# Approximate values from a learned model (not first-principles results)

Within ML-DFT (r2SCAN), monoclinic Ni-Au-Al compound NiAu3Al8 [Cm] is found to have an electronic density of states at the Fermi level N(EF) of 0.251 per eV per atom.
Within ML-DFT (r2SCAN), cubic NaMgPb6W3Cl16 [Fm-3m] is found to have a predicted minimum direct band gap of 1.47 eV.
Within ML-DFT (r2SCAN), SrIrCuGe2 [I-4m2] is found to have a vl of 4.00 km s⁻¹.
Within ML-DFT (r2SCAN), ZrPt2Zn [Pmmn] is found to have an ε2^inter(1.25 eV) of 24.0.
Within ML-DFT (r2SCAN), rhombohedral Hf-Cu-Ru compound Hf3CuRu8 [R3m] is found to have a bare intraband plasma frequency ħω_p of 3.36 eV.
tetragonal Gd-Mg-Ni compound GdMgNi [P4/nmm] was studied in ML-DFT (r2SCAN), where its 11 component of the elastic stiffness tensor in Voigt notation equals 91 GPa.
Within ML-r2SCAN with HSE06 band edges, Mg5Ga2 on Si(111), with segregated C (remark: this method failed a lab check) is found to have a p-type Schottky barrier of 0.58 eV.
monoclinic Ca5Tl2In12Si5Sb2As2P20 [C2] was studied in ML-DFT (r2SCAN), where its predicted minimum direct band gap equals 1.02 eV.
TiGe [P213] was studied in ML-DFT (r2SCAN), where its speed of sound (transverse waves) equals 3.26 km s⁻¹.
Within ML-DFT (r2SCAN), K4ErSc3Ge8O24 [Pmmm] is found to have a wavenumber of the highest-lying longitudinal polar phonon of 943 1/cm.
Within ML-DFT (r2SCAN), Cs8Y3MgMn4P24C24 [R3c] is found to have a zero-point energy (ZPE) of 77 meV/atom.
Zr2P [Pnma] was studied in ML-DFT (r2SCAN), where its smallest principal plasma frequency equals 2.39 eV.